In contrast, Ca5Nb2Ta2O15 has an ML-estimated static dielectric constant of 54.

props['K3PrSi3H2O10']['ML-estimated static dielectric constant ε_s'] = '3.90'

Re: ML-estimated static dielectric constant of YCoS3
It's 9.

NaS4P3O20 is characterized by an ML-estimated static dielectric constant of 5.9.

Room-temperature ML-estimated static relative permittivity of CaZrO0.11S2.89: 56

Sample: LiNb5O13 (Pbcm). Known ML-estimated ε_0: 41.

Note that the room-temperature ML-estimated dielectric constant of LaEuS5AgB is 16.8.